Estimates, from a fitted model

# ML-estimated high-frequency dielectric constant; ML-estimated characteristic Debye temperature [K]; ML-estimated bulk modulus B [GPa]; ML-estimated thermal conductivity k [W/(cm K)]; ML-estimated melting temperature T_m [K]
RbI4 is 5.3, 92.4, 8, 0.0040, 520
Er2Te3O12 (Pba2) is 3.89, 402, 130, 0.036, 1500
Cd2CuSb2O8 is 4.06, 387, 130, 0.036, 1500
Ba3PrAs3 is 9.8, 200, 41, 0.008, 1700
Cu2PbS4Zn is 8.8, 272, 69, 0.029, 1100
AlVH2O5 is 3.38, 589, 67, 0.038, 1000
PdCl4 is 5.2, 166, 16, 0.033, 390
TbPr2Te2I3O18 is 3.92, 298, 74, 0.013, 1300
CaCuB2O5 is 3.08, 505, 90, 0.051, 1500
GeAs2S6 (R3) is 6.2, 209, 15, 0.024, 670
Fe0.9Cu0.1Cr2S4 is 11.8, 379, 80, 0.028, 1600
Al0.64In0.052Tl0.078Ga0.23N is 4.74, 671, 190, 0.10, 2000
Na6B4O9 is 2.28, 489, 53, 0.026, 1200
Cd0.68Zn0.32O (Fm-3m) is 5.1, 379, 160, 0.046, 1600
Ta5O6 is 16.0, 417, 270, 0.073, 2300
Ba2O10Rh4Si is 5.4, 367, 130, 0.029, 1700
EuBe2Sb2 is 11.7, 269, 51, 0.066, 1500
Fe2Sn2Te3F30 is 2.21, 228, 21, 0.013, 490
Ba3Sb2 is 10.0, 158, 29, 0.009, 1600
Sn3MgSb2O9 is 4.16, 360, 80, 0.027, 1400
BN3 is 3.18, 432, 27, 0.16, 600
LaMg2EuP3 is 9.6, 322, 58, 0.021, 1600
Ba2Ta3N3O5 is 6.2, 397, 160, 0.030, 2000
Rb3Be2Cl7 is 2.46, 190, 16, 0.009, 710